# Learned estimates of DFT results for known or invented materials

We ran ML-r²SCAN+rVV10 on MnAg2Sn2GeSe7 (P-3m1, trigonal) and found that its unscreened plasma frequency is 2.13 eV.